According to ML-DFT-r2SCAN, a (110)-oriented Sr₅Te₃O₁₄ surface [Cmce, orthorhombic] (from the bulk band edges) has an ionization potential of 5.5 eV.